These calculated values have been blurred a little, so none is exact

orthorhombic hafnium(IV) oxide (Pca21), N_{O}-Y_{Hf} complex by approximate hybrid DFT (HSE06) => complex binding energy ((N_{O}-Y_{Hf})¹⁺ from N_{O}²⁺ + Y_{Hf}¹⁻, positive if bound) 0.62 eV
zinc-blende AlAs (F-43m), Be on Al's site next to Be on Al's site by approximate hybrid DFT (HSE06) => complex binding energy ((Be_{Al}-Be_{Al})¹⁻ from Be_{Al}¹⁻ + Be_{Al}¹⁻ + h⁺, positive if bound) 0.1 eV
theta-aluminum(III) oxide, Hf_{Al}-V_{O} complex by approximate hybrid DFT (HSE06) (remark: at or just beyond a band edge in HSE06) => transition level ε(1-/3-) measured from the VBM 6.96 eV
trigonal lanthanum sesquioxide (P-3m1), indium hopping between interstitial positions, hexagonal, +3 charge state by approximate DFT (r2SCAN) (remark: The lowest form's or the saddle's largest moves, in the smaller cell and then in HSE06, add up to over 0.8 Å, so HSE06's value is less sure) => 2D migration barrier in the (0 0 1) plane 1.57 eV